Estimated by a model fitted to DFT

ML-predicted HSE06 run on rutile GeO2 in P42/mnm, Ge vacancy next to a vacant Ge site (remark: shallow levels aren't counted) finished: -4/-6 charge-state transition energy above the VBM = 2.68 eV
estimated HSE06 run on HfZrO4 in Pc, first-neighbour pair formed by substitutional S on the O site and a single In atom replacing Hf, an ordered alloy (remark: shallow levels aren't counted) finished: +5/+3 thermodynamic level (from VBM) = 1.22 eV
ML-predicted HSE06 run on 3C-SiC in F-43m, Zr_C substitution beside an Al atom occupying a Si site (remark: shallow levels aren't counted) finished: energy of the 0/-1 transition above the valence band top = 2.13 eV
ML-predicted HSE06 run on c-BN, single Li interstitial with S at a site normally held by N as its nearest neighbour (remark: shallow levels aren't counted) finished: +2/0 level, VBM-referenced = 4.26 eV
ML-estimated HSE06 run on fluorite CaF2, Mg on Ca's site next to Y on Ca's site (remark: shallow levels aren't counted) finished: transition level for +1/0 relative to the VBM = 8.65 eV
surrogate HSE06 run on zinc-blende GaAs in F-43m, Sn_Ga substitutional defect directly beside a single Li interstitial (remark: shallow levels aren't counted) finished: energy of the +2/0 transition above the valence band top = 1.21 eV
ML-HSE06 run on diamond (C), missing carbon atom paired with interstitial fluorine (remark: shallow levels aren't counted) finished: ε(+1/0) above the valence band maximum = 0.82 eV
ML-estimated HSE06 run on wurtzite AlN, nearest-neighbour configuration of C on the Al sublattice and substitutional Be on the Al site (remark: shallow levels aren't counted) finished: E(-3/-4) − E_VBM = 5.57 eV
ML-predicted HSE06 run on β-Ga2O3, substitutional Sr on the Ga site as a nearest neighbour of the Hf-on-Ga substitution (remark: shallow levels aren't counted) finished: +1/0 level relative to the VBM = 0.61 eV
ML-predicted HSE06 run on wurtzite GaN, interstitial H and La occupying one Ga site side by side (remark: shallow levels aren't counted) finished: energy of the +1/-1 transition above the valence band top = 2.93 eV
ML-HSE06 run on fluorite CeO2, magnesium substituting for cerium next to interstitial chlorine (remark: shallow levels aren't counted) finished: transition level above valence band (-1/-2) = 2.85 eV
surrogate HSE06 run on α-Al2O3, complex of Ga on the O site and a N atom at an interstitial site (remark: shallow levels aren't counted) finished: location of ε(+1/0) above the valence band edge = 3.61 eV